amorphous Al–Si–O–N (20.5 at.% Al, 17.5 at.% Si, 54.6 at.% O and 7.4 at.% N) was studied in ML-DFT-r2SCAN (remark: a learned potential made the glass), where its predicted electronic band gap taking tail states into account equals 3.77 eV. Fm-3m Co(110) deposited on P6<sub>3</sub>mc AlN(0001)A, coincidence cell 2 was studied in ML-r2SCAN+rVV10 with HSE06 band edges (remark: this method failed a lab check), where its barrier height Φ<sub>Bn</sub> equals 3.06 eV. Pb<sub>2</sub>CO<sub>2</sub>Cl<sub>2</sub> [C2/m, #12] was studied in ML-DFT-HSE06, where its ε<sub>∞</sub> equals 4.30. Within ML-DFT-r2SCAN, Ni7Ge4 [P-6m2] is found to have a rigidity modulus of 53 GPa. An As-on-O substitution in PdSnB<sub>2</sub>O<sub>6</sub> [P-1, #2] was studied in ML-DFT-HSE06 (remark: further charges may be stable), where its trap level E<sub>t</sub> − E<sub>v</sub> (-/0) equals 2.03 eV. Within ML-r2SCAN with hybrid band edges, amorphous Zr0.7Si0.3O2 on InAs (remark: a learned potential made the glass; this method failed a lab check) is found to have a conduction-band offset ΔE<sub>c</sub> (insulator relative to the semiconductor) of 3.38 eV. Within ML-DFT-r2SCAN, Pb<sub>3</sub>SrO [P4/nmm, #129] is found to have a B<sub>0</sub> of 41.3 GPa. crystalline Si on amorphous Al2O3 was studied in ML-DFT-r2SCAN (remark: a learned potential made the glass), where its unrelaxed work of adhesion equals 1.94 J m-2. C3Bi5As [C2/m] was studied in ML-r2SCAN+rVV10, where its predicted band-gap energy equals 0.00 eV. the Hf<sub>2</sub>Lu<sub>2</sub>O<sub>7</sub> (0 0 1) surface [C2/m, #12] was studied in ML-DFT-r2SCAN, where its surface energy equals 1.29 J m-2. SrTiO3/CaHf0.25Ti0.75O3 on Ba0.5Pb0.5SnO3(001) was studied in an ML model of a dielectric-dependent hybrid with spin–orbit coupling (remark: this method failed a lab check), where its barrier height for holes going from the first layer to the second layer equals 0.39 eV. the Sn<sub>4</sub>Al (1 0 2) surface [P2/c, #13] was studied in ML-DFT-r2SCAN, where its surface energy equals 0.46 J m-2. Within ML-DFT-HSE06, a Li-on-F antisite defect in LiCSO<sub>3</sub>F<sub>3</sub> [P2<sub>1</sub>/c, #14] (remark: further charges may be stable) is found to have a trap level E<sub>t</sub> − E<sub>v</sub> (-/0) of 6.50 eV. Within ML-DFT-HSE06, amorphous GeTeSe (atomic ratio Ge:Te:Se = 19:15:66) (remark: a learned potential made the glass) is found to have a predicted E<sub>g</sub> excluding tail states of 2.06 eV. Within ML-DFT-r2SCAN, monoclinic Sc3Se6Sm [P21/m, #11] is found to have a static ε<sub>r</sub> of 20.6. Within ML-DFT-r2SCAN, BaNaP [P-62m, #189] is found to have a r2SCAN high-frequency relative permittivity of 7.35. Within ML-r2SCAN+rVV10, Fm-3m Ag(110) grown on I4/mmm HfH<sub>2</sub>(101) (remark: this method failed a lab check) is found to have a W<sub>sep</sub> of 1.94 J m-2. Hg<sub>6</sub>Ga<sub>8</sub>Zn<sub>3</sub>Li<sub>16</sub> [P-6m2, #187] was studied in ML-DFT-r2SCAN, where its bulk resistivity at room temperature equals 19.5 μΩ·cm. Within ML-r2SCAN+rVV10, In(101) on top of TeO<sub>2</sub>(100) (paratellurite structure) (remark: this method failed a lab check) is found to have a W<sub>sep</sub> of 0.55 J m-2. Within ML-DFT-r2SCAN, the Zn<sub>2</sub>CaCl<sub>6</sub> (3 1 1) surface [Pbcn, #60] is found to have a VBM depth below vacuum of 7.60 eV. Within ML-DFT-r2SCAN, Cr<sub>4</sub>CaO<sub>8</sub> [R-3m, #166] is found to have a ħω_p of 0.87 eV. Within ML-DFT-r2SCAN, Hf<sub>2</sub>Y<sub>3</sub>Ba<sub>3</sub>B<sub>3</sub>O<sub>16</sub> [Pmmn, #59] is found to have a conduction-band effective mass of 1.28 mₑ. RuZn<sub>3</sub>/diamond(100) was studied in ML-r2SCAN with HSE06 band edges (remark: this method failed a lab check), where its barrier height Φ<sub>Bn</sub> equals 4.63 eV. Bi and Rh on each other's sites in Ba2Co2NiBi6Rh3 [F-43m] (charge: 0) was studied in ML-r2SCAN+rVV10, where its energy required to interchange two atoms on nearby lattice sites equals 2.15 eV. D019 AlNi<sub>3</sub> was studied in ML-DFT-r2SCAN (remark: without LO-TO splitting), where its ω<sub>max</sub>(Γ) equals 356 cm-1. Within ML-DFT-PBEsol, Zr16C3S9N4 [P-4m2] is found to have a bulk resistivity at room temperature of 53 μΩ·cm. Within ML-r2SCAN with HSE06 band edges, a Cr-on-vanadium substitution in VScO<sub>4</sub> [I4<sub>1</sub>/amd, #141] (defect formation energy minimized over growth conditions) (remark: further charges may be stable) is found to have a formation energy with the Fermi level at midgap of -0.05 eV. Within ML-DFT-r2SCAN, KTaP<sub>4</sub>O<sub>13</sub> [P2<sub>1</sub>2<sub>1</sub>2<sub>1</sub>, #19] is found to have an effective mass of holes of 17.7 mₑ. In<sub>2</sub>Fe<sub>5</sub>P<sub>2</sub> [Cmce, #64] was studied in ML-DFT-r2SCAN, where its ħω_p equals 2.25 eV. amorphous Al–Mg–Ta–O (20.5 at.% Al, 19.2 at.% Mg, 3 at.% Ta and 57.4 at.% O) was studied in ML-DFT-r2SCAN (remark: a learned potential made the glass), where its formation energy per atom (ΔE<sub>f</sub>) equals -3.00 eV atom⁻¹. Within ML-r2SCAN+rVV10, Cs2SnGeS4 [P21/c] is found to have an isotropic average of the lattice thermal conductivity tensor at 300 K without isotopic disorder (phonon Boltzmann equation, r2SCAN meta-GGA) of 0.46 W/(m K). the Ga<sub>6</sub>AcBa (1 0 1) surface [P-4, #81] was studied in ML-DFT-r2SCAN, where its surface energy equals 0.81 J m-2.